Properties predicted by machine learning for known or invented materials:

With an ML model of a dielectric-dependent hybrid + SOC, we obtain for β-Al0.25Ga1.75O3/β-Ga2O3 on β-Al0.75Ga1.25O3(001) (remark: this method failed a lab check) a VBO (β-Al0.25Ga1.75O3 − β-Ga2O3) of -0.01 eV.
With ML-HSE06, we obtain for the (111) surface of Sr2MoPO6 (P21/c) (from the bulk band edges) an ionisation energy of 4.51 eV.
With ML-HSE06, we obtain for Mg2Be2Zn3Cd3Te5Se5 (P2_1) a predicted electronic band gap of 2.46 eV.
With ML-r2SCAN, we obtain for V6Au3C4 (P-31m) a bulk modulus B_0 of 208 GPa.
Calculations on LiSbTeO6 (R3) with ML-HSE06 yield a high-frequency dielectric constant of 3.71.
With ML-r2SCAN, averaged at 300 K, over all directions, we obtain for BaTl14C8N16 (P-1) an average hole effective mass of 1.32 m_0.
With ML-r2SCAN with HSE06 band edges, we obtain for a C dopant on an O site (C(O)) in Zn2InNbO6 (P2_1/c) (in the growth environment that most promotes this defect) (remark: further charges may be stable) a defect formation energy at mid-gap of 3.22 eV.
With ML-RPBE, we obtain for the (001) surface of V3W3B8 (Pmm2) an adsorption energy of atomic hydrogen at the GGA-RPBE level of -0.31 eV.
Calculations on the (102) surface of DySb3Se6 (P2_1/m) with ML-r2SCAN yield a specific surface energy of 0.18 J m-2.
Calculations on NaNbN2 (R-3m) with ML-r2SCAN+rVV10 yield an E_form of -1.05 eV/atom.
With ML-HSE06, we obtain for Ba2YZnMo2F14 (P21/c) a high-frequency dielectric constant of 2.47.
With ML-r2SCAN+rVV10 with HSE06 band edges, we obtain for RuAl(110) on Sn-ended SrSnO3(010) (orthorhombic perovskite structure) a Φ_Bn of 0.66 eV.
With ML-r2SCAN, from the Fermi surface, we obtain for V3W5Cu2 (P4/nmm) a ⟨ω_p⟩ of 4.01 eV.
Calculations on amorphous Fe64Hf23Y13 with ML-r2SCAN (remark: a learned potential made the glass) yield a density of 8.97 g cm⁻³.
Calculations on a-Si0.46B0.34Ta0.2OxNy (N/(N+O) = 0.36) with ML-r2SCAN with HSE06's shift (remark: a learned potential made the glass; this method failed a lab check) yield a predicted band gap energy by the Tauc method of 3.90 eV.
Calculations on a-Al0.56Hf0.24Si0.2OxNy (N/(N+O) = 0.5) with ML-r2SCAN+rVV10 (remark: a learned potential made the glass) yield a formation energy per atom of -2.28 eV/atom.